thulium oxide (Tm₂O₃) in Pna2₁, No. 33 | ML-r2SCAN | conduction-band effective mass: 0.55 m₀
amorphous Ca51Hf49 oxide | ML-r2SCAN (remark: a learned potential made the glass) | zero-frequency dielectric constant: 15.7